formula & method & density ρ [g/cm3] \\
\hline
a-GeO$_{1.172}$N$_{0.552}$ & an ML model of a learned potential & 3.80 \\
a-Mg$_{0.41}$Si$_{0.35}$Sc$_{0.18}$Y$_{0.06}$O$_{1.342}$N$_{0.086}$ & an ML model of a learned potential & 3.14 \\